BiSnTaO6 (bismuth tin tantalum oxide) in P-31c / ML-r2SCAN meta-GGA / birefringence 0.075
SrCPH6I3 in P-3c1 / ML-r2SCAN meta-GGA / birefringence 0.031
Pb2Sr4Ba6C3O20 in R-3 / ML-r2SCAN meta-GGA / birefringence 0.027
Be4P6N12Se in I-43m / ML-HSE06 hybrid DFT / birefringence 0.000
Na2MnO3 in C2/m / ML-HSE06 hybrid DFT / birefringence 0.439
zinc diphosphide (ZnP2) in Pna21 / ML-HSE06 hybrid DFT / birefringence 0.105
Ni3VO5 (nickel vanadium oxide) in C2/m / ML-HSE06 hybrid DFT / birefringence 0.171
AcNdCuSbO5 in Pnma / ML-r2SCAN, of the electrons alone, at long wavelengths / birefringence 0.147
KCr3S5 (potassium chromium sulfide) in C2/m / ML-HSE06 hybrid DFT / birefringence 0.349
Pb3O6Te in C2/c / ML-HSE06 hybrid DFT / birefringence 0.082
Hg2AgBS4 in I-42m / ML-HSE06 hybrid DFT / birefringence 0.066
Cr3VZr2Dy2Ca2O15 in P4bm / ML-HSE06, on the structure from r2SCAN+U, of the electrons alone, at long wavelengths / birefringence 0.040
LaSr2Sb5O16 in P-1 / ML-HSE06 hybrid DFT / birefringence 0.056
CuY2B4O10 in P21/c / ML-HSE06 hybrid DFT / birefringence 0.048
Pr3Si2O7I3 in C2 / ML-HSE06 hybrid DFT / birefringence 0.052
CdBa3C4O12 in R32 / ML-HSE06 hybrid DFT / birefringence 0.146
In2MgPdO6 (indium magnesium palladium oxide) in P21/c / ML-HSE06 hybrid DFT / birefringence 0.125
Cs2TiTe3 (cesium titanium telluride) in Cmcm / ML-HSE06 hybrid DFT / birefringence 0.660
MgCaAsF in P4/nmm / ML-r2SCAN meta-GGA / birefringence 0.378
Ga2BeSe2S2 in P1 / ML-r2SCAN meta-GGA / birefringence 0.048
SrHfB2O6 in R-3 / ML-r2SCAN meta-GGA / birefringence 0.118
Pr2Si2S7 in P21/c / ML-HSEsol, of the electrons alone, at long wavelengths / birefringence 0.065
Ba2Ra4AlN5 (barium radium aluminum nitride) in P3 / ML-HSE06 hybrid DFT / birefringence 0.130
KSrF3 (potassium strontium fluoride) in Pm-3m / ML-HSE06 hybrid DFT / birefringence 0.000